Rough figures, taken from calculations and perturbed at random

approximate HSE06 run on monoclinic HfO2, silicon replacing a hafnium atom next to a vacant hafnium site (remark: the host may rearrange around Si_Hf–v_Hf(0); Si_Hf–v_Hf can rearrange into a lower defect; the host may rearrange around v_Hf(0)) finished: binding energy with pair and constituents neutral = 0.8 eV
approximate HSE06 run on 3C-SiC, S on Si moving with a neighbouring V_Si in the +1 charge state, unpaired electrons: 1 finished: migration enthalpy (in all three dimensions) = 6.33 eV
approximate HSE06 run on Hf0.5Zr0.5O2 in hafnia's polar orthorhombic form, with Hf and Zr in alternate (001) planes, La_Zr-V_O complex finished: thermodynamic charge transition level (-1/-3) from the valence band = 5.01 eV
approximate HSE06 run on Al2O3, Ga_Al + V_Al complex, q = -3, θ-phase finished: hopping barrier for long-range diffusion (along [0 1 0]) = 2.3 eV